Properties predicted by machine learning for materials that may not exist:

At the ML-r2SCAN with HSE06 band edges level, P on Si's site in Ba2Si5N8 (Pmn21) (remark: further charges may be stable) shows a transition level ε(+/0) measured from the VBM of 3.90 eV.
At the ML-HSE06 level, Hf substituting for Y in In2YN3 (Cmc2_1) (remark: further charges may be stable) shows a transition level ε(+/0) measured from the VBM of 1.72 eV.
At the ML-DD-RSH-CAM level, Al on Si's site in SiS2 (R-3m) (remark: further charges may be stable) shows a transition level ε(+/0) measured from the VBM of 0.36 eV.
At the ML-r2SCAN+rVV10 with HSE06 band edges level, Li substituting for Cd in Cd2ZnS3 (Cc) (remark: further charges may be stable) shows a transition level ε(+/0) measured from the VBM of 0.16 eV.
According to ML-HSE06, Se substituting for C in AlC2P (Pmc2_1) (remark: further charges may be stable) has a transition level ε(+/0) measured from the VBM of 1.97 eV.
According to ML-DD-RSH-CAM, Mg substituting for Pr in LiPrO2 (P2_1/c) (remark: further charges may be stable; 4f levels left out) has a transition level ε(+/0) measured from the VBM of 1.31 eV.
According to ML-DD-RSH-CAM, Zn substituting for Cd in Cu2CdSiS4 (Pmn2_1) (remark: further charges may be stable) has a transition level ε(+/0) measured from the VBM of 0.10 eV.
At the ML-HSE06 level, antisite Zn on the S sublattice in MgZn2S3 (Cc) (remark: further charges may be stable) shows a transition level ε(+/0) measured from the VBM of 2.24 eV.
At the ML-HSE06 level, Sr substituting for Ag in CsAg5Te3 (P4_2/mnm) (remark: further charges may be stable) shows a transition level ε(+/0) measured from the VBM of 0.49 eV.
According to ML-HSE06, Nb substituting for Zr in calcium zirconium sulfide (Pnma) (remark: further charges may be stable) has a transition level ε(+/0) measured from the VBM of 1.33 eV.
At the ML-HSE06 level, Hf on Mg's site in Mg3BN3 (P63/mmc) (remark: further charges may be stable) shows a transition level ε(+/0) measured from the VBM of 2.37 eV.
According to ML-r2SCAN with HSE06 band edges, Mn substituting for Mg in rock-salt magnesium oxide (remark: further charges may be stable) has a transition level ε(+/0) measured from the VBM of 2.95 eV.